## Ca5SnO6 (Pbam), (021) surface
ML-r2SCAN results
ionization energy: 3.49 eV

## AgCuAl2Te4 (I-4), (100) surface
ML-r2SCAN results
ionization energy: 5.14 eV

## Ba7Ca16BeBr48 (Cm), (001) surface
ML-r2SCAN results
ionization energy: 7.06 eV

## AuNa$_5$O$_4$ (C2/m, no. 12), (101) facet
ML-r2SCAN results
ionization energy: 3.62 eV

## AgLaSrTe$_3$ (C2/m, no. 12), (001) facet
ML-r²SCAN+rVV10 results
ionization energy: 4.97 eV

## ZnMnO2 (Pna21), (210) surface
ML-r2SCAN results
ionization energy: 4.64 eV

## BrHMg (P4/nmm, no. 129), (001) facet
ML-r²SCAN+rVV10 results
ionization energy: 7.22 eV

## BaSr3Nb4O14 (Pnna), (101) surface
ML-r2SCAN results
ionization energy: 5.50 eV

## Al$_4$BeP$_4$Se (Ama2, no. 40), (011) facet
ML-r²SCAN+rVV10 results
ionization energy: 5.92 eV

## O$_9$Sb$_2$Tl$_8$ (P$\bar{1}$, no. 2), (111) facet
ML-r2SCAN results
ionization energy: 4.86 eV

## Ca6ZrO8 (Fmmm), (102) surface
ML-r2SCAN results
ionization energy: 4.44 eV

## K3Sn6Se12S (P4/ncc), (101) surface
ML-r²SCAN+rVV10 results
ionization energy: 5.08 eV

## BaAu2O2 (P1), (100) surface
ML-r²SCAN+rVV10 results
ionization energy: 4.21 eV

## Si4Se4 (P21/c), (120) surface
ML-r2SCAN results
ionization energy: 5.07 eV

## Ca2TeO5 (C2/c), (110) surface
ML-r2SCAN results
ionization energy: 5.61 eV

## AlTeI (Pnnm), (010) surface
ML-r²SCAN+D4 results
ionization energy: 6.22 eV

## Y3VO7 (C2221), (010) surface
ML-r²SCAN+rVV10 results
ionization energy: 6.07 eV

## FrO$_3$Sb (R$\bar{3}$, no. 148), (10$\bar{1}$4) facet
ML-r²SCAN+rVV10 results
ionization energy: 5.49 eV

## CrSe$_4$U (P2/m, no. 10), (102) facet
ML-r²SCAN+rVV10 results
ionization energy: 5.47 eV

## CaTe (calcium telluride) (P6$_3$/mmc, no. 194), (10$\bar{1}$1) facet
ML-r2SCAN results
ionization energy: 4.57 eV

## Ba2MgPd3O6 (Fmmm), (010) surface
ML-r2SCAN results
ionization energy: 1.93 eV

## CaAgAs (Pnma), (210) surface
ML-r2SCAN results
ionization energy: 4.03 eV

## defect pyrochlore CsO$_6$TaTe (Imma, no. 74), (011) facet
ML-r2SCAN results
ionization energy: 4.49 eV

## CsLuS$_3$Zn (Cmcm, no. 63), (112) facet
ML-r²SCAN+rVV10 results
ionization energy: 5.15 eV

## C$_{10}$Si$_9$Zr (P3m1, no. 156), (01$\bar{1}$8) facet
ML-r2SCAN results
ionization energy: 5.16 eV

## SiSeF8 (P-421m), (221) surface
ML-r²SCAN+rVV10 results
ionization energy: 9.58 eV

## Cr$_2$FeO$_8$Tl (C2/m, no. 12), (100) facet
ML-r²SCAN+U results
ionization energy: 7.66 eV

## BaMgO$_6$Te$_2$ (Cmcm, no. 63), (010) facet
ML-r2SCAN results
ionization energy: 5.47 eV

## MgZnGa2ErSb3S2 (R3m), (11-20) surface
ML-r2SCAN results
remark: 4f levels left out
ionization energy: 4.68 eV

## Co$_2$O$_8$SrThY$_2$ (P4/mmm, no. 123), (103) facet
ML-r2SCAN results
ionization energy: 4.22 eV

## Ba$_4$O$_6$V (R$\bar{3}$c, no. 167), (11$\bar{2}$0) facet
ML-r2SCAN results
ionization energy: 1.64 eV

## AsBePSi (Cc, no. 9), (010) facet
ML-r2SCAN results
ionization energy: 5.58 eV